Estimates, from a fitted model

For each compound: ML-estimated thermal expansion coefficient [10⁻⁶ K⁻¹]; ML-estimated volume per atom V₀ [Å³/atom]
Ba₂LiIO₆ 19.6 13.7
magnesium thallium oxide (MgTl₂O₄) 8.2 13.2
AuLiO8Se2 21.6 13.8
titanium palladium fluoride (TiPdF₆) 23.0 13.6
Sc₂Ge₂S₇ 8.9 22
calcium cadmium oxide (Ca₀.₆₅Cd₀.₃₅O) 12.8 13.5
NiS₃F₁₄ 31.6 14.5
Gd₂GeSe₄ 13.2 25
Tl0.97In0.03 [P63/mmc] 30.1 28
K6Ba3Bi4O12 19.5 20
intermetallic Au₀.₇₄Pd₀.₂₆ 13.6 16.3
intermetallic Rh₀.₁Ni₀.₉ 12.2 11.3
intermetallic GaFeSm 13.0 19.5
hexagonal Ti₃Si₀.₈Ge₀.₂C₂ [P6₃/mmc, hexagonal] 9.1 12.0
SePF₅ 30.6 16.4
lutetium yttrium oxide (Lu₁.₉₇Y₀.₀₃O₃) 7.9 14.1
intermetallic Pd₀.₉Y₀.₁ 12.0 15.7
intermetallic DyNb 8.4 24
Sr₂S₄Si₀.₂₄Ge₀.₇₆ 14.9 25
strontium ytterbium ruthenium oxide (Sr₉Yb₂Ru₈O₂₈) 9.7 12.6
manganese tungsten nitride (MnWN₂) 6.7 10.1
sodium bismuth cobalt oxide (Na₀.₉₈Bi₀.₆₅Co₀.₃₅O₂) 15.1 13.6
Cs3H(MoO4)2 32.9 20
barium strontium molybdenum oxide (Ba₀.₆₂Sr₀.₃₈MoO₄) 12.1 15.7
PF3 35.9 17.5
barium strontium titanium oxide (Ba₀.₇₆Sr₀.₂₄TiO₃) 9.6 12.6
barium zinc oxide (Ba₀.₇Zn₀.₃O) 14.7 17.9
Hf2FeSb2Pd [I-42d] 8.5 19.6
indium monoxide (InO) 8.9 17.5
Cs₆Tl₄SnMo₃S₁₅ 26.4 31
La₂Si₂AgGe₄ 13.8 21
indium fluoride (In₉F₁₀) 24.8 19.7